These calculated values have been blurred a little, so none is exact

Task: estimate the approximate HSE result for the N–N complex (N_O–N_O) in monoclinic HfO2.
Answer: (+3/+2) charge transition level below the CBM 3.73 eV